Machine-learning estimates, not calculations

At the ML-r²SCAN+rVV10 level, cubic CdSe(100) on a cubic RbF(100) substrate shows an interfacial work of separation of 0.37 J m-2.

At the ML-r²SCAN+rVV10 level, P6422 TaSi2(10-10) on Cmc21 ZrGeTe4(010) (remark: this method failed a lab check: work of separation) shows an interfacial work of separation of 1.16 J m-2.

According to ML-r²SCAN+rVV10, CaF2-type NiSi₂(110) on a cubic ErAuSn(110) substrate (remark: this method failed a lab check: work of separation) has an interfacial work of separation of 2.24 J m-2.

According to ML-r²SCAN+rVV10, orthorhombic IrGe(001) on a monoclinic Cu₆Sn₅(001) substrate has an interfacial work of separation of 2.63 J m-2.

According to ML-r²SCAN+rVV10, cubic TaN(100) on an antifluorite Rh₂P(100) substrate has an interfacial work of separation of 3.96 J m-2.

According to ML-r²SCAN+rVV10, tetragonal SnO₂(100) on an orthorhombic CaZrO₃(001) substrate has an interfacial work of separation of 2.4 J m-2.

According to ML-r²SCAN+rVV10, Im-3m Nb(110) on Pm-3m SrHg(100) has an interfacial work of separation of 2.2 J m-2.

According to ML-r²SCAN+rVV10, cubic Yb(111) on an orthorhombic CaH₂(011) substrate (remark: this method failed a lab check: work of separation) has an interfacial work of separation of 1.06 J m-2.

At the ML-r²SCAN+rVV10 level, Pm-3m MgAu(110) on P6/mmm HfB2(0001) shows an interfacial work of separation of 3.42 J m-2.

According to ML-r²SCAN+rVV10, orthorhombic CsPbBr₃(010) on an orthorhombic Au₂O₃(110) substrate has an interfacial work of separation of 1.25 J m-2.

At the ML-r²SCAN+rVV10 level, tetragonal Hf₂Ge(112) on a hexagonal BeO(0001)B substrate (remark: this method failed a lab check: work of separation) shows an interfacial work of separation of 1.74 J m-2.

According to ML-r²SCAN+rVV10, tetragonal CuAu(101) on a monoclinic TiO(20-1) substrate has an interfacial work of separation of 2.35 J m-2.